tetragonal U₂SrCs₂S₇ (I4/mmm, #139), U hopping between interstitial positions, ion charge: 1, path: the easiest by ML-HSE06 on a learned potential's paths -> barrier height for migration 1.23 eV
ScN (Fm-3m), (210) surface, from the bulk band edges by ML-HSE06 -> ionization potential 3.91 eV
interface between FeIr and a-ZrO₂ by ML-r²SCAN (remark: a learned potential made the glass; this method failed a lab check) -> effective metal work function 4.61 eV
single-layer MoTe₂/In(001) interface by ML-r2SCAN+rVV10 with HSE06 band edges (remark: this method failed a lab check) -> Schottky barrier height for electrons 0.46 eV
CuBSe2 (P21/c), interstitial F by an ML model of the study of a defect (r2SCAN, against HSE06's band edges) (remark: further charges may be stable) -> energy of formation of the defect with the Fermi energy at the gap centre, in the growth limit that favours it 0.95 eV
monolayer PtSe2 on Ru(11-20) by ML-r2SCAN+rVV10 -> Wad (unrelaxed) 3.88 J/m²
triclinic CoLa₂O₅ (P1, #1) by ML-r2SCAN+U, with HSE06's ε∞ -> ε(0) 20.1
amorphous As31Ga5S57Se7 by ML-HSE06 (remark: a learned potential made the glass) -> estimated bandgap energy with band tails omitted 2.45 eV
tetragonal TaY₅N₆ (I4₁/a, #88) by ML-r²SCAN -> compression modulus 190 GPa
monoclinic KMg₄Si₅Sn₂As₃P₈ (C2/c, #15), Li-for-Mg substitution (Li_Mg) by ML-HSE06 (remark: further charges may be stable) -> acceptor ionization energy (0/−) 0.14 eV
single-layer HfS₂/TiC(100) interface by ML-r2SCAN+rVV10 with HSE06 band edges (remark: this method failed a lab check) -> Schottky barrier height for electrons 0.26 eV
(Ce,Sr)Ox-inserted amorphous SiO₂/HfO₂ (inserted cations: 50% Ce, 50% Sr) by ML-r²SCAN (remark: a learned potential made the glass; this method failed a lab check; the HfO2 is largely crystalline) -> ΔVT -0.732 V
tetragonal Be₃Cu₄ (I4/mmm, #139) by ML-r²SCAN -> estimated VBM–CBM gap 0.00 eV
CsCoO2 (Cmce), O vacancy by ML-DD-RSH-CAM (remark: further charges may be stable) -> E(+/0) - E_VBM 2.54 eV
a-Nb₀.₉La₀.₁O₂.₄ on top of Ge by ML-r2SCAN with hybrid band edges (remark: a learned potential made the glass; this method failed a lab check) -> conduction band discontinuity ΔEc (positive if higher in the insulator) 1.19 eV
CoAl(110) on HfGeO4(112) (scheelite structure) by ML-r2SCAN+rVV10 with HSE06 band edges -> Schottky barrier height for electrons 2.51 eV
tetragonal PdFe₂B₂ (001) (P4/mbm, #127) by ML-r²SCAN -> work function 4.62 eV
monoclinic Bi₂K₃RbO₅ (C2/c, #15) by ML-r²SCAN -> electron band mass 1.57 m_0
amorphous 70CaO–30PbO (mol%) by ML-r2SCAN with HSE06's shift (remark: a learned potential made the glass; this method failed a lab check) -> estimated Eg (Tauc) 2.90 eV
NbTeI3 (P2/c), Te vacancy by ML-DD-RSH-CAM (remark: further charges may be stable) -> acceptor ionization energy (0/−) 1.12 eV
amorphous In76Hf24 oxide by ML-r2SCAN+rVV10 (remark: a learned potential made the glass) -> formation energy -2.30 eV atom⁻¹
amorphous Zr78Y12Al10 oxide by ML-r²SCAN (remark: a learned potential made the glass) -> dielectric constant κ (static) 21.9
rhombohedral WAc₆O₁₂ (R3̄, #148) by ML-r²SCAN (remark: without LO-TO splitting) -> ω_max(Γ) 718 1/cm
orthorhombic Be₃GePN₅ (010) (Pna2₁, #33) by ML-r²SCAN -> specific surface energy 1.79 J/m²